Estimated by a model fitted to DFT

According to ML-r2SCAN+rVV10, L12 CuAu3(111) on a rock-salt ThSe(100) substrate has a work of separation of 2.1 J m-2.

At the ML-r2SCAN+rVV10 level, α-V3S(110) on a cubic YPo(100) substrate shows a work of separation of 1.3 J m-2.

According to ML-r2SCAN+rVV10, orthorhombic HfSi2(010) on a tetragonal HfH2(112) substrate has a work of separation of 2.7 J m-2.

According to ML-r2SCAN+rVV10, rosiaite-type PbSb2O6(10-12) on an orthorhombic SiS2(010) substrate has a work of separation of 0.3 J m-2.

At the ML-r2SCAN+rVV10 level, cubic HoTl(111) on a trigonal ThCu2P2(0001) substrate (remark: this method failed a lab check: work of separation) shows a work of separation of 1.9 J m-2.

At the ML-r2SCAN+rVV10 level, hexagonal NbSi2(10-11) on an orthorhombic Rb2PtS2(011) substrate (remark: this method failed a lab check: work of separation) shows a work of separation of 0.6 J m-2.

According to ML-r2SCAN+rVV10, β-ZrMo2O8(001) on a cubic SrTiO3(100) substrate has a work of separation of 1.1 J m-2.

At the ML-r2SCAN+rVV10 level, Ag(001) on In2O3(11−20) (corundum structure) (remark: this method failed a lab check: a work of adhesion's change between two substrates) shows a work of separation of 1.1 J m-2.

At the ML-r2SCAN+rVV10 level, Pm-3m TbHg(111) on P63/mmc Ta3AlC2(0001) shows a work of separation of 3.2 J m-2.

According to ML-r2SCAN+rVV10, TaN(10-11) [P-6m2] on a trigonal ZrSe2(0001) substrate (remark: this method failed a lab check: work of separation) has a work of separation of 1.8 J m-2.

At the ML-r2SCAN+rVV10 level, R-3m Ba3V2O8(0001) on P42/mnm SnO2(101) shows a work of separation of 0.6 J m-2.

At the ML-r2SCAN+rVV10 level, tetragonal TiAl(110) on a cubic GaAs(100) substrate (remark: this method failed a lab check: work of separation) shows a work of separation of 2.4 J m-2.

According to ML-r2SCAN+rVV10, hexagonal Zr5Si3(10-10) on a cubic YIr2(100) substrate has a work of separation of 4.2 J m-2.

According to ML-r2SCAN+rVV10, cubic Si(110) on a rhombohedral BiI3(01-12) substrate has a work of separation of 1 J m-2.

According to ML-r2SCAN+rVV10, monoclinic As2Se3(010) on a trigonal Te(10-10) substrate has a work of separation of 0.3 J m-2.

At the ML-r2SCAN+rVV10 level, A15 Cr3Si(111) on a cubic LaSb(100) substrate shows a work of separation of 2.4 J m-2.

According to ML-r2SCAN+rVV10, rhombohedral Bi(0001) on a trigonal BaZnO2(10-10) substrate (remark: this method failed a lab check: work of separation) has a work of separation of 0.5 J m-2.

At the ML-r2SCAN+rVV10 level, fcc Pt(100) on a hexagonal WC(10-11) substrate shows a work of separation of 5.4 J m-2.

According to ML-r2SCAN+rVV10, CsCl-type ThTe(110) on a tetragonal Ba4Sb2O(101) substrate (remark: this method failed a lab check: work of separation) has a work of separation of 0.8 J m-2.

At the ML-r2SCAN+rVV10 level, tetragonal Nb3Si2(100) on a rhombohedral MgCN2(01-12) substrate (remark: this method failed a lab check: work of separation) shows a work of separation of 1.3 J m-2.

At the ML-r2SCAN+rVV10 level, hexagonal Ru(10-11) on an orthorhombic IrGe(001) substrate shows a work of separation of 3.9 J m-2.

At the ML-r2SCAN+rVV10 level, cubic Co2MnGa(110) on an orthorhombic YSi(111) substrate shows a work of separation of 2.9 J m-2.

At the ML-r2SCAN+rVV10 level, α-Pt2Si(100) on a cubic HfN(100) substrate shows a work of separation of 2.7 J m-2.

At the ML-r2SCAN+rVV10 level, fluorite-type PtIn2(110) on a marcasite-type OsSb2(010) substrate (remark: this method failed a lab check: work of separation) shows a work of separation of 1.4 J m-2.

At the ML-r2SCAN+rVV10 level, bcc Li(110) on a rhombohedral Y2C(0001) substrate shows a work of separation of 1.3 J m-2.

According to ML-r2SCAN+rVV10, cubic ScAs(100) on an orthorhombic Ru5Si3(110) substrate has a work of separation of 2.9 J m-2.

According to ML-r2SCAN+rVV10, tetragonal CoPt(101) on an α-CdP2(100) substrate (remark: this method failed a lab check: work of separation) has a work of separation of 1.7 J m-2.

At the ML-r2SCAN+rVV10 level, rock-salt HoAs(100) on a cubic NaBr(100) substrate (remark: this method failed a lab check: work of separation) shows a work of separation of 0.8 J m-2.

According to ML-r2SCAN+rVV10, Pm-3m Ba3SnO(100) on P21/c Ca3WO6(010) (remark: this method failed a lab check: work of separation) has a work of separation of 1.2 J m-2.

At the ML-r2SCAN+rVV10 level, rhombohedral Y2C(10-14) on a CaFe2O4-type SrIn2O4(001) substrate (remark: this method failed a lab check: work of separation) shows a work of separation of 1.8 J m-2.

According to ML-r2SCAN+rVV10, hexagonal WC(10-11) on a cubic LaH2(111) substrate has a work of separation of 2.5 J m-2.

According to ML-r2SCAN+rVV10, cubic MgPd(110) on an oP10-CrB4(100) substrate has a work of separation of 3.1 J m-2.